CaHPO3·H2O (space group P21/c), interstitial O | ML-DD-RSH-CAM (remark: further charges may be stable) | (0/1+) defect level above the top of the valence band 3.08 eV
monoclinic Be3TeS2 (space group Cc), tellurium self-interstitial | ML-hybrid DFT (HSE06) (remark: further charges may be stable) | (0/1+) defect level above the top of the valence band 0.88 eV
rhombohedral CdB4As4S (space group R3m), boron on the cadmium site | ML-r²SCAN with HSE06 band edges (remark: further charges may be stable) | (0/1+) defect level above the top of the valence band 1.22 eV
Ga2BN3 (space group Cmc21), Si on Ga's site | ML-r²SCAN with HSE06 band edges (remark: further charges may be stable) | (0/1+) defect level above the top of the valence band 4.24 eV
tetragonal Zn2OS (space group I-42d), gallium substitutional on zinc | ML-hybrid DFT (HSE06) (remark: further charges may be stable) | (0/1+) defect level above the top of the valence band 2.57 eV
tetragonal AgCuCdSiSe4 (space group I-4), neodymium substitutional on cadmium | ML-r²SCAN with HSE06 band edges (remark: further charges may be stable; 4f levels left out) | (0/1+) defect level above the top of the valence band 1.36 eV
monoclinic C6H10N8S2 (space group C2/c), hydrogen on the sulfur site | ML-hybrid DFT (HSE06) (remark: further charges may be stable) | (0/1+) defect level above the top of the valence band 1.31 eV
cubic ZnGa2O4 (space group Fd-3m), oxygen self-interstitial | ML-r²SCAN with HSE06 band edges (remark: further charges may be stable) | (0/1+) defect level above the top of the valence band 1.34 eV
tetragonal Na2ZnSiSe4 (space group I-4), sodium on the silicon site | ML-hybrid DFT (HSE06) (remark: further charges may be stable) | (0/1+) defect level above the top of the valence band 0.83 eV
monoclinic Li3Zn2TaO6 (space group C2/m), nitrogen substitutional on oxygen | ML-hybrid DFT (HSE06) (remark: further charges may be stable) | (0/1+) defect level above the top of the valence band 1.12 eV
orthorhombic Na2PtS2 (space group Cmc2_1), sulfur vacancy | ML-hybrid DFT (HSE06) (remark: further charges may be stable) | (0/1+) defect level above the top of the valence band 0.40 eV
cubic ordered In0.25Al0.75P (space group P-43m), ytterbium substitutional on indium | ML-r²SCAN with HSE06 band edges (remark: further charges may be stable) | (0/1+) defect level above the top of the valence band 0.14 eV
tetragonal NbO(AsO4) (space group P4/n), chlorine substitutional on oxygen | ML-r²SCAN with HSE06 band edges (remark: further charges may be stable) | (0/1+) defect level above the top of the valence band 3.91 eV
cubic Ge(SeO3)2 (space group Pa-3), nitrogen substitutional on oxygen | ML-hybrid DFT (HSE06) (remark: further charges may be stable) | (0/1+) defect level above the top of the valence band 1.41 eV
cubic LiRhO2 (space group Fd-3m), oxygen vacancy | ML-hybrid DFT (HSE06) (remark: further charges may be stable) | (0/1+) defect level above the top of the valence band 0.91 eV
trigonal BaCa2As2 (space group P-3m1), arsenic self-interstitial | ML-r²SCAN+rVV10 with HSE06 band edges (remark: further charges may be stable) | (0/1+) defect level above the top of the valence band 0.93 eV
monoclinic Si(SeO3)2 (space group P2_1/c), fluorine substitutional on oxygen | ML-hybrid DFT (HSE06) (remark: further charges may be stable) | (0/1+) defect level above the top of the valence band 2.80 eV
KCu2NbSe4 (space group Ama2), C on Se's site | ML-hybrid DFT (HSE06) (remark: further charges may be stable) | (0/1+) defect level above the top of the valence band 0.47 eV
trigonal ordered CdSe0.5S0.5 (space group P3m1), indium substitutional on cadmium | ML-r²SCAN+rVV10 with HSE06 band edges (remark: further charges may be stable) | (0/1+) defect level above the top of the valence band 1.69 eV
Ge3ZrTi2O9 (space group Cm), Ti vacancy | ML-hybrid DFT (HSE06) (remark: further charges may be stable) | (0/1+) defect level above the top of the valence band 0.35 eV
trigonal Rb2Np(PO4)2 (space group P-3), selenium substitutional on phosphorus | ML-r²SCAN with HSE06 band edges (remark: further charges may be stable) | (0/1+) defect level above the top of the valence band 2.49 eV
rhombohedral ordered Hf0.75Zr0.25S2 (space group R-3m), niobium substitutional on zirconium | ML-r²SCAN+rVV10 with HSE06 band edges (remark: further charges may be stable) | (0/1+) defect level above the top of the valence band 1.10 eV
orthorhombic Ba2SiO4 (space group Pnma), barium self-interstitial | ML-hybrid DFT (HSE06) (remark: further charges may be stable) | (0/1+) defect level above the top of the valence band 5.38 eV
monoclinic Cu2Ga2SeS3 (space group C2), magnesium substitutional on copper | ML-hybrid DFT (HSE06) (remark: further charges may be stable) | (0/1+) defect level above the top of the valence band 1.92 eV
monoclinic ordered GaTe1.5S4.5 (space group C2), tellurium vacancy | ML-r²SCAN+rVV10 with HSE06 band edges (remark: further charges may be stable) | (0/1+) defect level above the top of the valence band 0.59 eV
orthorhombic CaH2 (space group Pnma), yttrium substitutional on calcium | ML-r²SCAN with HSE06 band edges (remark: further charges may be stable) | (0/1+) defect level above the top of the valence band 3.82 eV
V2O5 (space group Cmcm), Ge on V's site | ML-r²SCAN+rVV10 with HSE06 band edges (remark: further charges may be stable) | (0/1+) defect level above the top of the valence band 1.53 eV
orthorhombic TlVO(CrO4)2 (space group P2_12_12_1), chlorine substitutional on oxygen | ML-hybrid DFT (HSE06) (remark: further charges may be stable) | (0/1+) defect level above the top of the valence band 1.71 eV
tetragonal AuAlS2 (space group I-42d), aluminum on the sulfur site | ML-hybrid DFT (HSE06) (remark: further charges may be stable) | (0/1+) defect level above the top of the valence band 1.22 eV
tetragonal Ag2BeSiSe4 (space group I-4), aluminum substitutional on beryllium | ML-hybrid DFT (HSE06) (remark: further charges may be stable) | (0/1+) defect level above the top of the valence band 2.45 eV
CaMg2Si3O9 (space group I4/mcm), O vacancy | ML-DD-RSH-CAM (remark: further charges may be stable) | (0/1+) defect level above the top of the valence band 5.11 eV
trigonal BaGeTeO6 (space group P312), fluorine substitutional on oxygen | ML-DD-RSH-CAM (remark: further charges may be stable) | (0/1+) defect level above the top of the valence band 5.53 eV